Estimates, from a fitted model

compound | ML-estimated fundamental band gap [electron volts]
Zn6Cs2S7 is 3.7
GaSrGeH is 0.76
La1.75Bi0.25MnCoSe6 is 0.71
Ba2LaNbS6 is 1.5
Ga6Tl2NdRbSe12 is 2.2
Y2(SiN2)3 is 4.2
Sn3CdRb2Te8 is 1.1
Ta6Br2O11 is 1.0
K2Sn0.99Ga0.01Cl5.97 (Fm-3m) is 4.2
SrCdGe0.5Si0.5S4 is 3.4
In2.7AgB0.3Se5 is 1.4
Y4GeS4 is 1.0
NiGd2BaS5 is 1.4
HfCsAgSe3 is 1.4
BaSCl is 3.0
PtC2S2N1.6Br0.4 is 2.1
SbBrO is 3.0
Li2AgBiBr5.83I0.17 is 2.3
Sb2SeI2O11 is 3.6
Eu2S3 is 1.7
Sr0.5TaO2.97Se0.03 is 3.5
magnesium metastannate (MgSnO3) is 4.6
KLaW2O6 is 0.8